We used a machine-learned model to estimate what the named method would give for every value below; these are not calculations or measurements. Some random noise has been added.

In this work, the dopant segregation energy for a single Al atom replacing Si at the interface of SiGe(110) with an overlayer of ErZn12 (remark: an idealized interface) at the ML-r2SCAN level is about -0.7 eV.
Checked the ML-r2SCAN dopant segregation energy (positive if the dopant prefers the semiconductor interior to every interface site) for a single P atom replacing Si at the HfRh/Si(111) interface (remark: an idealized interface) and got -1.01 eV.
The entry for one N atom in place of a host Si atom placed at the Ru2Si-on-SiGe(110) interface (remark: an idealized interface) records the ML-r2SCAN dopant segregation energy (best interface site relative to the semiconductor interior, negative if the interface is preferred) as -0.7 eV.
For the interface segregation energy (lowest-energy interface site minus semiconductor bulk site) for one P atom in place of a host Ge atom at an interface site in the Sr5Ge3 (relaxed from COD 8101451)/Ge(110) stack (remark: an idealized interface), the ML-r2SCAN value is -1.6 eV.
ML-r2SCAN | Mg occupying one Si site at the junction of W and Si(111) (remark: an idealized interface) | best-site segregation energy | about -2.9 eV
Note that the ML-r2SCAN solute segregation energy (energy with the dopant at its preferred interface site less that with it in the semiconductor) for C on the Si sublattice at the buried interface of Pt3Ga (relaxed from COD 1523390)-covered Si(001) (remark: an idealized interface) is -0.6 eV.
Question: For an extra Fe atom between lattice sites at the amorphous Zr0.9Y0.1O1.95/Si(001) interface (remark: an idealized interface; a learned potential made the glass), what is the dopant segregation energy (best interface site relative to the semiconductor interior, negative if the interface is preferred) in ML-r2SCAN? Answer: -0.1 eV.
ML-r2SCAN interface segregation energy (lowest-energy interface site minus semiconductor bulk site) for an interface between Pt3Si and SiGe(110) containing As at a site normally held by Si (remark: an idealized interface): -1.1 eV.
For an extra Mn atom between lattice sites at the plane of contact between Lu and SiGe(110) (remark: an idealized interface), the ML-r2SCAN interface segregation energy (lowest-energy interface site minus semiconductor bulk site) is -2.73 eV.
As for S on the Ge sublattice in the interfacial region of Ta/Ge(110) (remark: an idealized interface), the energy of segregation (dopant at the optimal interface site minus dopant in the semiconductor) with ML-r2SCAN comes out at -3.3 eV.
With ML-r2SCAN, the solute segregation energy (energy with the dopant at its preferred interface site less that with it in the semiconductor) for a substitutional N atom at the plane of contact between NbCo2Ga and Si(001) (remark: an idealized interface) is -3.1 eV.
Within the ML-r2SCAN approximation, the interfacial segregation energy (energy at the preferred interface site, taking the semiconductor interior as zero) for P on the Ge sublattice at the interface of Ge(111) with an overlayer of W (remark: an idealized interface) takes the value -1.3 eV.
The segregation energy (minimum dopant energy over interface sites minus its energy within the semiconductor) that ML-r2SCAN assigns to an extra F atom between lattice sites at the buried interface of NbGa3-covered SiGe(001) (remark: an idealized interface) is -1.2 eV.
